Ho8Sc8Ge11Bi (P4/m) / ML-r2SCAN / formation energy from the elements: -0.95 eV atom⁻¹
a-(SiO2)0.713(La2O3)0.149(MgO)0.138 / ML-HSE06 (remark: a learned potential made the glass) / predicted electronic gap counting tail states: 5.75 eV
a-(Ta2O5)0.299(SiO2)0.455(MgO)0.247 / an ML model of a learned potential / mass density: 4.94 g/cm3
a-Ca33Se67 / ML-r²SCAN+rVV10 (remark: a learned potential made the glass) / tensile modulus: 29.9 GPa
Al–Y–Si–O glass (25.2 at.% Al, 7.8 at.% Y, 5.8 at.% Si and 61.2 at.% O) / ML-r2SCAN (remark: a learned potential made the glass) / predicted electronic gap counting tail states: 4.36 eV
BaEu2Zn (#152) / ML-r²SCAN+rVV10 / predicted bandgap: 0.00 eV
Y6Zn9B12Ir12Ru2 (#71) / ML-r2SCAN / plasma frequency ω_p: 2.62 eV
VInP2PdO9 (#2) / ML-r²SCAN+U+rVV10 / bulk modulus B: 106 GPa
Zr5O6Se4 (I4/mmm) / ML-HSE06 / predicted bandgap: 1.62 eV
BaGaAlS4(110) surface (#125), from the bulk band edges / ML-r²SCAN+rVV10 / ionization potential: 4.44 eV
Ba15Zr4Ti12CuO48 (#8) / ML-HSEsol / predicted bandgap: 3.16 eV
AgScGeO4 (#82) / ML-HSE06 / predicted bandgap: 3.65 eV